# Output of a DFT surrogate

amorphous Al38Sr36Si26 oxide; ML-r2SCAN+rVV10 (remark: a learned potential made the glass); Young's modulus 74 GPa
a-Al55B33P12; ML-DFT-r2SCAN (remark: a learned potential made the glass); volumetric mass density 3.3 g/cm3
Nb4Fe12Co3Ni9Os4(100) surface (Im-3m); ML-DFT-PBEsol; vacuum work function 4.5 eV
ScNiSb (F-43m), As dopant on a Sb site, in the growth limit that most favours this defect; ML-r2SCAN with HSE06 band edges (remark: further charges may be stable); E_form (EF at midgap) 0.2 eV
K2Se3 (Cmc2_1); ML-r2SCAN and r2SCAN+rVV10; ε∞ 5.7
Ho2O3(111) surface (Ia-3), from the bulk band edges; ML-DFT-r2SCAN (remark: 4f levels left out); valence band maximum below the vacuum level 6.2 eV
Cu(111)–ML SnS2 interface; ML-r2SCAN+rVV10 with HSE06 band edges (remark: this method failed a lab check); Schottky barrier to the conduction band 0.3 eV
Li2CaTe2 (Ibam); ML-r2SCAN+rVV10; hole mass 0.6 m0
Sn(100) bonded to LaOBr(001); ML-r2SCAN+rVV10 with HSE06 band edges; Schottky barrier to the conduction band 1.5 eV
a-Ta2O5-Ga2O3 (33 mol% Ga2O3, balance Ta2O5); ML-r2SCAN with HSE06's shift (remark: a learned potential made the glass; this method failed a lab check); predicted Tauc gap 4.8 eV
C2H7B3Te (P2_1/c); ML-r2SCAN+rVV10; hole mass 4 m0
NiSb2O6 (P-31m); ML-HSE06, on the structure from r2SCAN+U; ε∞ 3.9
Mg5Ag4Zn2 (P-1); ML-DFT-r2SCAN; incompressibility 67 GPa
Y4In4SbN(001) surface (P4/nmm); ML-r2SCAN+rVV10; vacuum work function 4.2 eV
CuF2 (Fm-3m); ML-r2SCAN, quasi-harmonic to first order; mean linear thermal expansion coefficient at room temperature from r2SCAN 16 ppm/°C
a-Ta2O5-La2O3-HfO2 (23 mol% HfO2 and 20.4 mol% La2O3, balance Ta2O5); ML-r2SCAN+rVV10 (remark: a learned potential made the glass); Young's modulus 93 GPa
AgCdGaTe3 (C222_1); ML-optB86b-vdW; predicted E_gap 0.3 eV
Ir(111) bonded to NbSi2(0001); ML-r2SCAN+rVV10 (remark: this method failed a lab check); work of separation 5.4 J/m^2
Li2NiO2 (R-3m), (01-18) surface, from the bulk band edges; ML-r2SCAN+U; valence band maximum below the vacuum level 4.5 eV
Ac3Ag2As9Au (P41), (120) surface; ML-DFT-r2SCAN; surface energy σ 0.7 J/m^2
Mo7Cr(10-14) surface (R-3m); ML-DFT-r2SCAN; surface energy σ 3.2 J/m^2
a-TiO2-HfO2-Y2O3 (22.5 mol% HfO2 and 7 mol% Y2O3, balance TiO2); ML-r2SCAN with HSE06's shift (remark: a learned potential made the glass; this method failed a lab check); predicted Tauc gap 4.2 eV
Sr2GdTeO6 (Fm-3m); ML-DFT-r2SCAN; formation enthalpy -2.6 eV per atom
amorphous Al58Sn18In14Ga10 oxide; ML-DFT-r2SCAN (remark: a learned potential made the glass); ε(0) 11
amorphous Al70Mg23As7 oxide; ML-DFT-HSE06 (remark: a learned potential made the glass); predicted Eg (with band tails) 4.9 eV
SrCaMnTe3 (Cmcm), for T = 300 K; ML-r2SCAN+rVV10; phonon thermal conductivity of the isotopically pure crystal 1.2 W/mK
Zr3NiGa2N (Fd-3m); ML-DFT-PBEsol; incompressibility 166 GPa
Mg3W3B4 (Amm2); ML-DFT-r2SCAN; modulus of rigidity 112 GPa
a-Se66S34; ML-DFT-r2SCAN (remark: a learned potential made the glass); ε(0) 6.6
Mg2LaSi2(110) surface (C2/m); ML-DFT-r2SCAN; vacuum work function 3.2 eV
CsSbO2N2H4 (P4_32_12); ML-DFT-r2SCAN; ε(0) 7
ScZrLa2Ru (P4/nmm); ML-DFT-r2SCAN; plasma frequency 3.1 eV